Calculated results with some random noise added

Formula & Space group & System & Method & Remark & Result \\
\hline
β-silicon carbide & - & Al replacing Si next to B replacing Si (AlSi–BSi) & approximate HSE & Al_Si(0) may not be converged & Eb (neutral pair from neutral constituents, positive if bound) 0.48 eV \\
theta-alumina & - & F replacing O next to the H interstitial (F(O)–H(i)) & approximate HSE & - & Eb ((F(O)-H(i))^{0} formed from F(O)^{+1} + H(i)^{-1}, positive if bound) 0.83 eV \\
monoclinic zirconia & - & La replacing Zr next to Nb replacing Zr (LaZr–NbZr) & approximate HSE & - & Eb ((La(Zr)-Nb(Zr))^{0} formed from La(Zr)^{-1} + Nb(Zr)^{+1}, positive if bound) 0.69 eV \\
monoclinic HfO2 & P21/c & La on Hf's site next to Si on Hf's site & approximate HSE & the host may rearrange around La_Hf–Si_Hf(+2); the host may rearrange around La_Hf(+1) & Eb ((La(Hf)-Si(Hf))^{+2} formed from La(Hf)^{+1} + Si(Hf)^{+1}, positive if bound) 0.82 eV \\